Estimates from a network trained on simulations for known or invented materials (not first-principles results).

1. VNi3 contact to diamond(111): ML-r²SCAN with HSE06 band edges (remark: this method failed a lab check) electron barrier 4.21 eV
2. TiTe contact to AlGaAs2(110): ML-r²SCAN with HSE06 band edges (remark: this method failed a lab check) electron barrier 0.91 eV